ML estimates for real and hypothetical materials:

Within ML-r2SCAN+rVV10, Pbca ZnSb(100) deposited on Pnma CaTiO3(010) (remark: this method failed a lab check) is found to have a W_sep of 0.45 J/m².
Nd0.8Zr0.2O1.6 deposited on GaN was studied in ML-r2SCAN with hybrid band edges (remark: a learned potential made the glass; this method failed a lab check; 4f levels left out), where its CBO (Nd0.8Zr0.2O1.6 − GaN) equals 1.50 eV.
Within ML-DD-RSH-CAM, Zr incorporated on the La sublattice (Zr(La)) in La4Al2O9 [P21/c, No. 14] (remark: further charges may be stable) is found to have an E(0/+1) - E_VBM of 6.29 eV.
Within an ML model of a learned potential, amorphous As26Ge9Se36S29 is found to have a ρ of 3.55 g/cm3.
the BP(110)/Au3In interface was studied in ML-r2SCAN with HSE06 band edges (remark: this method failed a lab check), where its electron barrier height equals 1.35 eV.
amorphous Si63Al37 oxide was studied in ML-hybrid DFT (HSE06) (remark: a learned potential made the glass), where its estimated energy gap including band tails equals 5.86 eV.
LuHfTa3N5 [P2, No. 3] was studied in ML-r2SCAN, quasi-harmonic to first order, where its r2SCAN-calculated average linear thermal expansivity at T = 300 K equals 5.5 ppm/K.
Within ML-r2SCAN with HSE06's shift, amorphous Si76W24 oxynitride with 34% N (remark: a learned potential made the glass; this method failed a lab check) is found to have an estimated E_g (Tauc) of 3.69 eV.
Within ML-r2SCAN with hybrid band edges, Ga0.9Hf0.1O1.13N0.28 deposited on GaN (remark: a learned potential made the glass; this method failed a lab check) is found to have a CBO (Ga0.9Hf0.1O1.13N0.28 − GaN) of 0.35 eV.
Within ML-DFT (r2SCAN), BaSnGe [P63/mmc, No. 194] is found to have an unscreened plasma frequency of 1.34 eV.
Within ML-DFT (r2SCAN), an amorphous SiO2–HfO2 dielectric stack incorporating a layer of Sr–Zr–O with cation fractions of 50% Sr and 50% Zr (remark: a learned potential made the glass; this method failed a lab check; the HfO2 is largely crystalline) is found to have a change in threshold voltage of -0.695 V.
Within ML-DFT (r2SCAN), the HfO2–ZrTi interface (remark: a learned potential made the glass) is found to have an unrelaxed interfacial separation energy per unit area of 4.01 J/m².